These calculated values have been blurred a little, so none is exact

[approximate HSE06] m-HfO2, V_O defect immediately neighbouring Ba at a site normally held by Hf: thermodynamic -1/-2 level above the valence band = 4.65 eV
[approximate HSE06] Si-I, In_Si-Pt_Si pair: binding energy at E_F = mid-gap = 0.68 eV
[approximate r2SCAN] 3C-SiC, Cu_int [+1]: diffusion barrier (in all three dimensions) = 1.67 eV
[approximate HSE06] α-Al2O3, O monovacancy as a nearest neighbour of the Zn_Al substitutional defect: 0/-1 level relative to the VBM = 4 eV
[approximate HSE06] monoclinic ZrO2, nearest-neighbor pair of a V_Zr vacancy and a hafnium atom occupying a zirconium site (remark: Hf_Zr–v_Zr can rearrange into a lower defect; v_Zr can rearrange into a lower defect): energy gain upon Hf_Zr(0) + v_Zr(-4) → Hf_Zr–v_Zr(-4) = 0.55 eV
[approximate HSE06] Hf0.5Zr0.5O2 in hafnia's polar orthorhombic form, with Hf and Zr in alternate (001) planes, first-neighbour pair formed by a vacant O site and a vacant Zr site (remark: the host may rearrange around v_O–v_Zr(+2); a lower state of v_O–v_Zr(+2) may be missing; the host may rearrange around v_O–v_Zr(+1)): depth of the +2/+1 level below the CBM = 4.13 eV
[approximate HSE06] wurtzite AlN in P63mc, nearest-neighbour pair of the S-on-N substitution and B at a site normally held by Al: binding energy (positive if they attract) (B_Al(0) + S_N(0) + e⁻ → B_Al–S_N(-1)) = 1.67 eV